amorphous Si61Ta24Y15 oxide by an ML model of a learned potential => specific mass 3.88 g/cm^3
(114)-oriented ZrV7 surface (P4/mmm) by ML-DFT-r2SCAN => electron work function 4.21 eV
Ca2Co4Y3Sb (P4mm) by ML-DFT-r2SCAN => plasma frequency ωp 1.85 eV
Fr2NaGaF6 (P65), at 300 K by ML-DFT-r2SCAN => lattice thermal conductivity κl in the absence of isotopic disorder 1.06 W m⁻¹ K⁻¹
ScFeO(PO4) (P21/c) by ML-r²SCAN+U (remark: without LO-TO splitting) => highest Γ-point phonon frequency 1092 cm^-1
Ca(001) on HfGeO4(001) (scheelite structure) by ML-r²SCAN+rVV10 with HSE06 band edges => Schottky barrier to the conduction band 1.41 eV
K2Th(PO4)2 (R32), K–Th exchange defect, charge: 0 by ML-DFT-r2SCAN => ΔE for site exchange of a nearby atom pair 2.43 eV
HgTaS2 (R-3m), neutral S vacancy, S-rich by ML-r²SCAN+rVV10 => E_f 3.28 eV
yttrium carbodiimide (Y2(CN2)3) (R-3c), Zr_Y by ML-r²SCAN with HSE06 band edges (remark: further charges may be stable) => (+/0) CTL above the VBM 3.89 eV
(0001)-oriented MgTeF6 surface (R-3) by ML-DFT-r2SCAN => ionization energy 7.86 eV
CaY2AlN (P4/mmm) by ML-DFT-r2SCAN => electron-phonon resistivity at 300 K 53 μΩ-cm
boron oxyfluoride (BOF) (P21/c), (100) facet, from the bulk band edges by ML-DFT-r2SCAN => ionization energy 9.62 eV
1L-Sb2Te3 supported on ZrTe2 by ML-r²SCAN+rVV10 with HSE06 band edges (remark: this method failed a lab check) => Schottky barrier to the conduction band 0.42 eV
(11-1)-oriented Y2CuGe2 surface (C2/m) by ML-DFT-r2SCAN => electron work function 3.07 eV
amorphous Ir88Mg12 oxynitride with 50% N by ML-r²SCAN+rVV10 (remark: a learned potential made the glass) => gravimetric density 9.73 g/cm^3
Ti4As2O13 (C2) by ML-DFT-r2SCAN => shear modulus of elasticity 62 GPa